Output of a DFT surrogate for known or invented materials (not simulated directly):

With ML-r2SCAN with HSE06 band edges, we obtain for substitutional aluminum on the magnesium site (AlMg) in ordered Mg₀.₅Zn₀.₅O in R3̄m (at the allowed chemical potentials that minimize its formation energy) (remark: further charges may be stable) an energy of defect formation with the Fermi level at the gap centre of -0.30 eV.